1. AsGeS (P4/nmm, tetragonal): ML-r2SCAN+rVV10 vibrational free energy at 100 K 30.6 meV atom⁻¹